Machine-learning estimates, not calculations

According to estimated r2SCAN+rVV10, fcc Cu(110)/cubic SrTl(100) has an interfacial work of separation of 2.13 J/m^2. At the estimated r2SCAN+rVV10 level, orthorhombic NbB(111)/α-BiNbO4(010) (remark: this method failed a lab check: work of separation) shows an interfacial work of separation of 1.32 J/m^2. At the estimated r2SCAN+rVV10 level, bcc Cs(110)/tetragonal MgH2(110) (remark: this method failed a lab check: work of separation) shows an interfacial work of separation of 0.51 J/m^2. According to estimated r2SCAN+rVV10, hexagonal HfB2(10-11)/trigonal SnS2(0001) (remark: this method failed a lab check: work of separation) has an interfacial work of separation of 2.38 J/m^2. According to estimated r2SCAN+rVV10, bcc Li(100)/hexagonal Cd(0001) has an interfacial work of separation of 1.24 J/m^2. According to estimated r2SCAN+rVV10, rhombohedral Al4C3(0001)/cubic GeTe(100) has an interfacial work of separation of 0.52 J/m^2. At the estimated r2SCAN+rVV10 level, P63/mmc Sr(0001) on Pnma Ni2Si(101) shows an interfacial work of separation of 2.3 J/m^2. At the estimated r2SCAN+rVV10 level, tetragonal Mo3B2(110)/cubic ZrN(100) shows an interfacial work of separation of 3.14 J/m^2. At the estimated r2SCAN+rVV10 level, rhombohedral Ga2O3(0001)/monoclinic XeF3(10-1) shows an interfacial work of separation of 0.57 J/m^2. According to estimated r2SCAN+rVV10, bcc Cr(110)/tetragonal AgAlSe2(101) (remark: this method failed a lab check: work of separation) has an interfacial work of separation of 1.9 J/m^2. According to estimated r2SCAN+rVV10, Fddd TiSi2(001) on I4/mmm SrGa4(101) has an interfacial work of separation of 2 J/m^2. According to estimated r2SCAN+rVV10, hexagonal Hf5Si3(10-10)/tetragonal Ta3B2(110) has an interfacial work of separation of 5.29 J/m^2. At the estimated r2SCAN+rVV10 level, trigonal CaZn2As2(10-11)/chalcopyrite-type CuPN2(110) shows an interfacial work of separation of 0.91 J/m^2. At the estimated r2SCAN+rVV10 level, C15 ScNi2(111)/rhombohedral MoS2(0001) (remark: this method failed a lab check: work of separation) shows an interfacial work of separation of 1.64 J/m^2. At the estimated r2SCAN+rVV10 level, Sc(0001) on Ta2O5(100) (B-type pentoxide structure) (remark: this method failed a lab check: a work of adhesion's change between two substrates) shows an interfacial work of separation of 3.16 J/m^2. At the estimated r2SCAN+rVV10 level, rock-salt PaN(100)/C15 YRh2(100) shows an interfacial work of separation of 3.32 J/m^2. According to estimated r2SCAN+rVV10, hexagonal Zr(10-10)/tetragonal RuIn3(001) (remark: this method failed a lab check: work of separation) has an interfacial work of separation of 2.95 J/m^2. At the estimated r2SCAN+rVV10 level, I4/mmm Ba2SnO4(001) on I4/mmm Ca4Sb2O(001) shows an interfacial work of separation of 0.55 J/m^2. According to estimated r2SCAN+rVV10, monoclinic Co2Al9(001)/tetragonal V8N(100) has an interfacial work of separation of 4.5 J/m^2. At the estimated r2SCAN+rVV10 level, β-K2SO4(001)/cubic ZnS(110) shows an interfacial work of separation of 0.28 J/m^2. At the estimated r2SCAN+rVV10 level, B2 YAg(110)/cubic HfW2(100) shows an interfacial work of separation of 3.4 J/m^2. According to estimated r2SCAN+rVV10, bcc Nb(110)/cubic VH2(110) has an interfacial work of separation of 3.74 J/m^2. At the estimated r2SCAN+rVV10 level, monoclinic NdSe2(100)/cubic MgS(100) shows an interfacial work of separation of 0.37 J/m^2. According to estimated r2SCAN+rVV10, tetragonal Co2B(101)/C40 NbGe2(10-10) has an interfacial work of separation of 3.85 J/m^2. At the estimated r2SCAN+rVV10 level, hexagonal Ta4AlC3(0001)/cubic SrO(100) (remark: this method failed a lab check: work of separation) shows an interfacial work of separation of 1.04 J/m^2. At the estimated r2SCAN+rVV10 level, hexagonal ZrB2(11-20)/orthorhombic IrSi(011) shows an interfacial work of separation of 4.77 J/m^2. At the estimated r2SCAN+rVV10 level, orthorhombic Cr3C2(101)/cubic Ir(100) shows an interfacial work of separation of 5.63 J/m^2. According to estimated r2SCAN+rVV10, hexagonal Ta2GaC(0001)/monoclinic CoGe(100) has an interfacial work of separation of 4.19 J/m^2. According to estimated r2SCAN+rVV10, half-Heusler ZrCoBi(110)/orthorhombic GeSe(100) has an interfacial work of separation of 1.15 J/m^2. According to estimated r2SCAN+rVV10, L10 NbIr(110)/tetragonal CoSn2(101) has an interfacial work of separation of 3.45 J/m^2. According to estimated r2SCAN+rVV10, Im-3m V(111) on Fm-3m MgS(100) (remark: this method failed a lab check: work of separation) has an interfacial work of separation of 1.72 J/m^2. According to estimated r2SCAN+rVV10, cubic YZn(110)/CsCl-type TbZn(111) has an interfacial work of separation of 2.34 J/m^2.